Approximate values: calculated results with some random noise added.

Checked the approximate DFT-HSE06 pair binding energy for (Ta_Hf-Zr_Hf)′′′′ formed from Ta_Hf′′′′ + Zr_Hf× (positive means attraction) for Ta on Hf's site next to Zr on Hf's site in HfO2 (Pca21) (remark: some electrons of Ta_Hf–Zr_Hf(-4) may be the host's own; some electrons of Ta_Hf(-4) may be the host's own) and got about 0.6 eV.
For the unrelaxed work of separation for largely disordered Sc₃Al/a-HfO₂, interfacial oxygen 2 nm⁻² (remark: a learned potential made the glass), the approximate DFT-r2SCAN value is about 3.6 J m⁻².
In approximate r2SCAN (Ansatz, on a learned potential's structure, coarse mesh, cutoff ev: 700), the segregation energy normalized by the number of defects associated with a Σ13(510) GB in Cu with C_i (site 1) + O_Cu (roomy site) + vacancy (tight site) is -1.02 eV.
As for Mg on B's site next to a vacancy of N in h-BN (P63/mmc) (remark: at or just beyond a band edge in HSE06), the transition level ε(+2/+1) measured down from the CBM with approximate PBE0 comes out at 5.81 eV.
Entry for the C_O-Sr_Hf complex in HfO₂ (Pca2₁, #29): approximate DFT-r2SCAN lowest total energy found for defects 4.07 Å apart minus that of the nearest pair in the -4 charge state = about -1.34 eV.
Entry for the O_Se-Vac_Se complex in 2H-WSe₂: approximate DFT-HSE06 pair binding energy for neutral defects (positive means attraction) = about 0.49 eV.
For a substitutional S impurity (As or P site) at the In₀.₅Ga₀.₅P/GaAs(001) interface (1.56×10¹⁴ cm⁻²), the E_seg (relative to bulk GaAs) at the approximate DFT-HSE06 level of theory is -0.16 eV.
According to approximate DFT-HSE06, the migration barrier in all three dimensions for magnesium interstitial migration in ordered zinc blende Si₀.₅Ge₀.₅ (2+ charge state) equals about 0.24 eV.
Next is silicon interstitial migration in AlN (neutral charge state), where approximate DFT-r2SCAN puts the migration energy barrier E_m parallel to the (0 0 1) plane at about 0.53 eV.
In approximate r2SCAN (Ansatz, on VASP's structure, k points: 4), the n-SBH change associated with B-doped a-Ti₀.₃₃(Si,Ge)0.67/Si₀.₅Ge₀.₅ contact sample 2 (dopant on Si site 1, plane 1, coordination: 2 Ge + 2 Si) is about 0.3 eV.
For the band offset VBM(GaAs) − VBM(Ge) of the GaAs/Ge(110) interface, approximate DFT-r2SCAN yields -0.5 eV.
For a system consisting of silicon interstitial migration in rutile SnO₂ (4+ charge state) (remark: In r2SCAN a form with the displaced host atom further from the guest, or the host further rearranged, lies up to 0.2 eV below the lowest compact form), the approximate DFT-HSE06 migration barrier height along [0 0 1] is about 0.25 eV.
In the case of O on C's site next to P on C's site in 4H-SiC (P63mc), the pair binding energy for (O_C-P_C)••• formed from O_C•• + P_C• (positive means attraction) from approximate DFT-HSE06 is -1.06 eV.
For oxygen interstitial migration in Si (neutral charge state) (remark: At the highest saddle the closed shell isn't the lowest electronic state), the migration barrier in all three dimensions at the approximate DFT-r2SCAN level of theory is 3.19 eV.
For the n-SBH change for the aluminum dopant replacing silicon at site 2 of atomic plane 5 (coordinated by 4 Si) at the interface between silicon and amorphous Ti₀.₅₀Si₀.₅₀, sample 20, the approximate HSE06 with spin–orbit coupling value is 1.21 eV.
Result for the Vac_Sb-Hᵢ complex in GaSb (remark: v_Sb–H_i(-1) can rearrange into a lower defect; v_Sb–H_i can rearrange into a lower defect), approximate DFT-HSE06 level, transition level ε(0/-1) measured down from the CBM: about 0.71 eV.
The interface separation energy that approximate r2SCAN+rVV10 assigns to hexagonal InN(10-10) deposited on SiO₂(110) [I-42d] is 2.7 J m⁻².
